Surrogate-model predictions

Q: What does estimated HSE06 give for F at an interstitial site next to S at a site normally held by C in diamond (remark: shallow levels aren't counted)?
A: The energy of the 0/-1 transition below the conduction band bottom is 0.74 eV.

Q: What does ML-predicted HSE06 give for Zn replacing a Ge atom beside a Te_O substitution in rutile GeO2 (P42/mnm)?
A: The binding energy for Te_O(+4) + Zn_Ge(+1) → Te_O–Zn_Ge(+5) is 3.82 eV.

Task: estimate the estimated HSE06 result for a single Mn interstitial with F on the O sublattice as its nearest neighbour in rutile SnO2 (remark: shallow levels aren't counted).
Answer: +2/+1 level, VBM-referenced 2.24 eV

Task: estimate the surrogate HSE06 result for Nb substituting for Ti with Sr substituting for Ti as its nearest neighbour in rutile TiO2.
Answer: binding energy with pair and constituents neutral 2.45 eV

Q: What does ML-predicted HSE06 give for an extra F atom between lattice sites and F on the As sublattice on neighbouring sites in In0.5Ga0.5As, with In and Ga in alternate (001) planes (the real alloy is mostly random)?
A: The pair binding energy at total charge +1 is 1.91 eV.

Q: What does ML-HSE06 give for N on O's site next to interstitial Hf in monoclinic HfO2?
A: The binding energy (positive if they attract) (N_O(-1) + Hf_i(0) → N_O–Hf_i(-1)) is 0.5 eV.

Task: estimate the surrogate HSE06 result for a complex of a N_O substitution and a Li_i interstitial in monoclinic ZrO2.
Answer: binding energy in the neutral charge state 3.92 eV

Task: estimate the ML-HSE06 result for Sr substituting for La paired with a Li atom at an interstitial site in hexagonal La2O3 (P-3m1).
Answer: binding energy at E_F = mid-gap 0.26 eV

Q: What does ML-HSE06 give for the nearest-neighbour pair of one Ca atom in place of a host Mg atom and Ge on the Mg sublattice in rock-salt MgO (remark: shallow levels aren't counted)?
A: The location of ε(+2/0) above the valence band edge is 4.24 eV.

Task: estimate the ML-HSE06 result for a nearest-neighbor pair of Ba replacing a Si atom and a B_Si substitution in Si2N2O (Cmc21).
Answer: energy lowering upon pairing, B_Si(-1) + Ba_Si(-2) → B_Si–Ba_Si(-3) -0.72 eV

Q: What does ML-estimated HSE06 give for Si at a Ga site paired with interstitial Fe in zinc-blende GaAs?
A: The charge-neutral pair binding energy is 0.08 eV.

Task: estimate the ML-HSE06 result for the Ti_Ga substitutional defect adjacent to the Na-on-Ga substitution in β-Ga2O3.
Answer: binding energy of the neutral pair 3.21 eV